{"compound": "LaAg3Cl6", "space_group": "R-3, rhombohedral", "method": "ML-r2SCAN+rVV10 shifted to the HSE06 gap", "estimated onset above band gap [eV]": 0.323}
{"compound": "BaTa2N4", "space_group": "Fd-3m, cubic", "method": "ML-r2SCAN shifted to the HSE06 gap", "estimated onset above band gap [eV]": 0.080}
{"compound": "YbYAl2O6", "space_group": "I-4m2", "method": "ML-r2SCAN+U shifted to the HSE06 gap", "estimated onset above band gap [eV]": 0.050}
{"compound": "LiNb13O33", "space_group": "C2/m", "method": "ML-r2SCAN shifted to the HSE06 gap", "estimated onset above band gap [eV]": 0.899}
{"compound": "CoI2", "space_group": "I-43m, cubic", "method": "ML-r2SCAN+U+rVV10 shifted to the HSE06 gap", "estimated onset above band gap [eV]": 0.145}
{"compound": "Na3PaSbTe4As3", "space_group": "Pbcm, orthorhombic", "method": "ML-r2SCAN shifted to the HSE06 gap + spin-orbit coupling", "estimated onset above band gap [eV]": 0.127}
{"compound": "Bi3AsTe6", "space_group": "R3m", "method": "ML-r2SCAN+rVV10 shifted to the HSE06 gap", "estimated onset above band gap [eV]": 0.176}
{"compound": "BaCdAlF7", "space_group": "P2/c, monoclinic", "method": "ML-r2SCAN+rVV10 shifted to the HSE06 gap", "estimated onset above band gap [eV]": 0.454}
{"compound": "NaSc3S5", "space_group": "C2/m, monoclinic", "method": "ML-r2SCAN shifted to the HSE06 gap", "estimated onset above band gap [eV]": 0.664}
{"compound": "K4MnPtO6", "space_group": "C2", "method": "ML-r2SCAN+U shifted to the HSE06 gap", "estimated onset above band gap [eV]": 0.096}
{"compound": "Li2Pd3US6", "space_group": "Fmmm", "method": "ML-r2SCAN shifted to the HSE06 gap", "estimated onset above band gap [eV]": 0.186}
{"compound": "C13H15NO5", "space_group": "P-1, triclinic", "method": "ML-r2SCAN shifted to the HSE06 gap", "estimated onset above band gap [eV]": 0.045}